Surrogate-model predictions

formula & theory & work of separation [J/m2] \\
\hline
Pm-3m LaB6(111) on Cmcm Hf3AlN(001) & estimated r2SCAN+rVV10 & 2.34 \\
bcc Na(110)/trigonal IrGe$_4$(10-11) & estimated r2SCAN+rVV10 & 1.23 \\
cubic FeCo(110)/cubic YP(100) & estimated r2SCAN+rVV10 & 2.35 \\
Fm-3m Au(100) on Pnnm PtGe2(010) & estimated r2SCAN+rVV10 & 2.32 \\